Estimates, from a fitted model

Each compound, then its ML-estimated electron affinity χ [eV]
AgGdSnS4 (silver gadolinium tin sulfide): 4.55
Cd6Al2As5P: 4.07
In0.1C0.9N: 2.81
Ba3CdC6S6N6Cl2: 2.18
PdH6CCl3N (Pm-3m): 3.92
SiTe: 4.22
OH6NSnBr3: 3.09
Cs2MgBr4 (cesium magnesium bromide): 0.91
Kr0.5Li0.5: 1.04
CH6NPtBr3: 3.84
Ag4CdH9N5: 3.16
Pt0.1Pd0.9S2 (platinum palladium sulfide): 4.85
MgCu2SnTe4 (magnesium copper tin telluride): 4.54
AgNaC2O2N2 (Pbca): 2.38
Cs2SrZrSe4: 1.81